ML-DFT-r2SCAN gives Ca2SrO3 [P-3m1] (remark: without LO-TO splitting) a top zone-centre optical mode of 501 cm⁻¹.